Estimates for ideal, clean interfaces

Calculations on cubic YSb(100) on monoclinic As2S3(010) with estimated r²SCAN+rVV10 (remark: this method failed a lab check: work of separation) yield a work of separation of 0.52 J/m². With estimated r²SCAN+rVV10, we obtain for Ni(111) on NaCl(110) (rock salt structure) (remark: this method failed a lab check: a work of adhesion's change between two substrates) a work of separation of 0.68 J/m². Calculations on cubic C(110) on tetragonal AgInSe2(110) with estimated r²SCAN+rVV10 yield a work of separation of 1.54 J/m². With estimated r²SCAN+rVV10, we obtain for tetragonal HgCdTe2(001) [zincblende (100)] on rhombohedral NaInSe2(10-14) a work of separation of 0.3 J/m². With estimated r²SCAN+rVV10, we obtain for Fm-3m ScS(100) on R3m GeTe(11-20) (remark: this method failed a lab check: work of separation) a work of separation of 0.66 J/m². With estimated r²SCAN+rVV10, we obtain for rhombohedral InF3(10-11) on cubic PbSe(100) a work of separation of 0.84 J/m². Calculations on cubic Ba2MgWO6(100) on cubic CsAu(110) with estimated r²SCAN+rVV10 yield a work of separation of 0.73 J/m². Calculations on orthorhombic AlGaN2(010) [wurtzite (10-10)] on trigonal BeF2(10-10) with estimated r²SCAN+rVV10 yield a work of separation of 1.63 J/m². Calculations on L21 Co2FeSi(111) on fluorite-type NiSi2(111) with estimated r²SCAN+rVV10 yield a work of separation of 5.13 J/m². With estimated r²SCAN+rVV10, we obtain for cubic ScS(100) on bcc V(100) a work of separation of 2.16 J/m². Calculations on a La(111) coating on rock salt-type ZrN(001) with estimated r²SCAN+rVV10 (remark: this method has passed no lab check, and failed one on pairs that react) yield a work of separation of 2.12 J/m². With estimated r²SCAN+rVV10, we obtain for tetragonal MnIr(110) on cubic Cu3Au(111) a work of separation of 3.51 J/m². With estimated r²SCAN+rVV10, we obtain for orthorhombic PtSi(100) on FeB-type ZrGe(010) a work of separation of 2.73 J/m². With estimated r²SCAN+rVV10, we obtain for ilmenite-type CaSnO3(0001) on orthorhombic OsAs2(010) a work of separation of 0.46 J/m². Calculations on fluorite-type DyH2(111) on tetragonal TiAl(101) with estimated r²SCAN+rVV10 yield a work of separation of 1.99 J/m². Calculations on a Pt(001) coating on Al-ended 211 MAX-type Ti2AlC(0001) with estimated r²SCAN+rVV10 (remark: this method has passed no lab check, and failed one on pairs that react) yield a work of separation of 5.72 J/m². Calculations on hexagonal Ru(10-10) on L21 Co2MnAl(100) with estimated r²SCAN+rVV10 yield a work of separation of 5.25 J/m². Calculations on orthorhombic Y3Ge4(001) on tetragonal Co2B(101) with estimated r²SCAN+rVV10 yield a work of separation of 3.21 J/m². With estimated r²SCAN+rVV10, we obtain for I4/mcm W5Si3(101) on I4122 CdAs2(110) (remark: this method failed a lab check: work of separation) a work of separation of 1.77 J/m². With estimated r²SCAN+rVV10, we obtain for P-3m1 Ni2In3(10-10) on R-3 MnTiO3(0001) (remark: this method failed a lab check: work of separation) a work of separation of 1.4 J/m². Calculations on orthorhombic CsO(010) on trigonal HfSe2(0001) with estimated r²SCAN+rVV10 yield a work of separation of 0.45 J/m². With estimated r²SCAN+rVV10, we obtain for P42/mnm CoGa3(001) on F-43m ZnTe(100) (remark: this method failed a lab check: work of separation) a work of separation of 1.41 J/m². Calculations on tetragonal BaNb4O6(100) on CsCl-type NdCd(100) with estimated r²SCAN+rVV10 yield a work of separation of 2.64 J/m². With estimated r²SCAN+rVV10, we obtain for tetragonal AgInSe2(110) on trigonal TiS2(0001) a work of separation of 0.25 J/m². With estimated r²SCAN+rVV10, we obtain for a Rh(111) coating on rock salt-type NbC(001) (remark: this method has passed no lab check, and failed one on pairs that react) a work of separation of 3.64 J/m². With estimated r²SCAN+rVV10, we obtain for an Ir(001) coating on monoclinic tungsten trioxide-type WO3(010) (remark: this method failed a lab check: a work of adhesion's change between two substrates) a work of separation of 0.78 J/m². Calculations on cubic Ir3Ge7(100) on bcc Li(110) with estimated r²SCAN+rVV10 yield a work of separation of 2.23 J/m². Calculations on D03 LaMg3(111) on α-W(111) with estimated r²SCAN+rVV10 yield a work of separation of 3.31 J/m². Calculations on P63/mmc La(0001) on I4/mmm MoSi2(110) with estimated r²SCAN+rVV10 yield a work of separation of 2.85 J/m². With estimated r²SCAN+rVV10, we obtain for cubic PtAl(110) on cubic ScPt(110) a work of separation of 3.21 J/m². With estimated r²SCAN+rVV10, we obtain for fcc Pb(100) on cubic Ge(100) (remark: this method failed a lab check: work of separation) a work of separation of 1.02 J/m². Calculations on Pm-3m CuAu3(100) on Im-3m Na(100) with estimated r²SCAN+rVV10 yield a work of separation of 1.54 J/m².